These calculated values have been blurred a little, so none is exact

| compound | space group | system | method | remark | result |
|---|---|---|---|---|---|
| monoclinic HfO2 | P21/c, no. 14 | Sc–Sc complex (ScHf–ScHf) | approximate DFT-HSE06 | - | pairing energy for Sc_Hf⁰ + Sc_Hf⁰ → (Sc_Hf–Sc_Hf)⁰ (positive means attraction) 1.47 eV |
| wurtzite AlN | P63mc | Mg on Al's site next to a vacancy of Al | approximate DFT-HSE06 | Mg_Al–v_Al(-4) may not be converged; Mg_Al–v_Al can rearrange into a lower defect; v_Al can rearrange into a lower defect | pairing energy for Mg_Al⁻ + V_Al³⁻ → (Mg_Al–V_Al)⁴⁻ (positive means attraction) -1.11 eV |
| α-quartz SiO2 | P3221 | C on Si's site next to interstitial Cu | approximate DFT-HSE06 | C_Si–Cu_i(-2) can rearrange into a lower defect; the host may rearrange around C_Si–Cu_i(-2); some electrons of C_Si–Cu_i(-2) may be the host's own; C_Si–Cu_i can rearrange into a lower defect; the host may rearrange around Cu_i(-1) | pairing energy for C_Si⁰ + Cu_i⁻ + e⁻ → (C_Si–Cu_i)²⁻ (positive means attraction) 2.07 eV |
| bixbyite Y2O3 | - | Al–Ge complex (AlY–GeY) | approximate DFT-HSE06 | - | pairing energy for Al_Y⁰ + Ge_Y⁻ → (Al_Y–Ge_Y)⁻ (positive means attraction) 0.63 eV |
| diamond cubic Si | Fd-3m, no. 227 | In–Li complex (In_Si–Li_i) | approximate DFT-HSE06 | - | pairing energy for Fermi energy at the conduction band edge (positive means attraction) 0.74 eV |
| monoclinic ZrO2 | P21/c, no. 14 | Cl–Si complex (ClO–SiZr) | approximate DFT-HSE06 | the host may rearrange around Cl_O–Si_Zr(+3) | pairing energy for Cl_O²⁺ + Si_Zr⁺ → (Cl_O–Si_Zr)³⁺ (positive means attraction) 1.45 eV |
| HfZrO4 | Pc | W on Hf's site next to Y on Hf's site, an ordered alloy | approximate DFT-HSE06 | - | pairing energy for neutral defects (positive means attraction) 3.34 eV |